Surrogate-model predictions

InP(110) covered by ScPt3(100) by surrogate r2SCAN+rVV10 (remark: this method failed a lab check: work of separation) -> ideal work of separation (W_sep) 2.64 J/m^2
cubic ZnS(111)A covered by RhSi(111) by surrogate r2SCAN+rVV10 (remark: this method failed a lab check: work of separation) -> ideal work of separation (W_sep) 1.72 J/m^2
LiO(0001) covered by MoB2(10-14) by surrogate r2SCAN+rVV10 (remark: this method failed a lab check: work of separation) -> ideal work of separation (W_sep) 1.13 J/m^2
FeSi(110) covered by Y5Si3(10-10) by surrogate r2SCAN+rVV10 (remark: this method failed a lab check: work of separation) -> ideal work of separation (W_sep) 3.28 J/m^2
Ag3Sn(100) covered by PrCd(110) by surrogate r2SCAN+rVV10 -> ideal work of separation (W_sep) 1.9 J/m^2
Ag2SO4(011) covered by Ga2AsP(112) [zincblende (110)] by surrogate r2SCAN+rVV10 -> ideal work of separation (W_sep) 1.29 J/m^2
BaGeO3(001) covered by TiSb2(110) by surrogate r2SCAN+rVV10 (remark: this method failed a lab check: work of separation) -> ideal work of separation (W_sep) 0.58 J/m^2
Zr(0001) on Ta2Si(101) (CuAl2 structure) by surrogate r2SCAN+rVV10 (remark: this method has passed no lab check, and failed one on pairs that react) -> separation work 4.09 J/m^2